Properties predicted by machine learning for known or invented materials:

ML-r2SCAN+rVV10 predicts that amorphous As30Sn25Zn24Al21 oxide (remark: a learned potential made the glass) has an average distance between bonded atoms of 1.918 Å.